Crystal  Symmetry  System  Method  Remark  Defect formation enthalpy with the Fermi energy at midgap [eV]
ordered Mg0.5Zn0.5Se  P-4m2, no. 115  scandium substituting for magnesium, in the growth limit that most favours this defect  ML-r2SCAN+rVV10 with HSE06 band edges  further charges may be stable  0.42
Li3VO4  Pmn21, no. 31  terbium substituting for lithium, in the growth limit that most favours this defect  ML-r2SCAN with HSE06 band edges  further charges may be stable  0.49
NaLaTe2  R-3m, no. 166  sodium vacancy, in the growth limit that most favours this defect  ML-r2SCAN with HSE06 band edges  further charges may be stable  0.48
Sr3Bi2O  Pbam, no. 55  oxygen vacancy, in the growth limit that most favours this defect  ML-r2SCAN+rVV10 with HSE06 band edges  further charges may be stable  0.80
Ag2GeTe2S  Cmc21, no. 36  nickel substituting for silver, in the growth limit that most favours this defect  ML-r2SCAN+rVV10 with HSE06 band edges  further charges may be stable  0.80
TlNaCdGeSe4  I-4, no. 82  lithium substituting for cadmium, in the growth limit that most favours this defect  ML-r2SCAN+rVV10 with HSE06 band edges  further charges may be stable  -0.15
In2Ti2O7  C2/m, no. 12  titanium vacancy, in the growth limit that most favours this defect  ML-r2SCAN with HSE06 band edges  further charges may be stable  5.87
Ca5Cr2N7  P-1, no. 2  chromium on the nitrogen site, in the growth limit that most favours this defect  ML-r2SCAN with HSE06 band edges  further charges may be stable  3.56